Estimates, from a fitted model

# ML-estimated fundamental band gap [eV]; ML-estimated formation enthalpy [eV atom⁻¹]
Mn4SO10, 1.9 -1.83
monoclinic SmLiBaS3 (#14), 3.1 -2.21
Pb3Fe2Cl2O5, 1.9 -1.44
Ho0.99Y0.01BO3 (C2/c), 6.9 -3.46
CuZn2Al0.9Sc0.1Te4, 2.0 -0.54
HfMnYb2O6, 2.7 -3.39
LiLu2CuSe4, 1.9 -1.59
Ga1.65Cu0.14S2.86, 2.6 -0.89
InAg1.75Sb5.6As0.15Se11, 1.0 -0.27
Cs3Sb2Br1.8Cl7.2, 2.8 -1.54
Co6.5Mn3.5H6O6 (C2/c), 1.6 -0.97
cubic Ti4AlS8 (#216), 0.33 -1.52
Mo0.69W0.31Se1.85S0.15, 1.6 -0.74
Ge0.41Sn0.59Bi2Te4, 0.19 -0.24
Rb6SeI4, 3.5 -1.57
TiRb2SnSe4, 1.4 -1.12
Ca3HfSi1.3Ge0.7O9, 5.9 -3.35
Sn2Lu6Ge2Te9S6, 0.9 -1.14
Tm3NO6, 3.2 -3.20
GeBi0.41Sb1.59Te4, 0.32 -0.18
Sr2TbNbO6, 3.8 -3.40
VKS3, 1.3 -1.08
Ce2LiBr7, 3.6 -2.16
NbLiRb2O4, 5.1 -2.49